Neural-network predictions for possibly hypothetical materials (not simulated directly)

ML-DFT-r2SCAN gives F3 K3 O3 Ta1 Tl1 (space group I4mm) an ε_∞ (r2SCAN) of 3.0.